MgCrO₅P (C2/c), at 300 K by ML-r2SCAN+U => isotopically pure lattice thermal conductivity 7 W m⁻¹ K⁻¹